{"formula": "BiAl0.75Sc0.25O3/KNbO3 on Ba0.5Pb0.5Zr0.5Ge0.5O3(001)", "xc": "an ML model of a dielectric-dependent hybrid+SOC", "remark": "this method failed a lab check", "hole barrier from BiAl0.75Sc0.25O3 into KNbO3 [eV]": 0.34}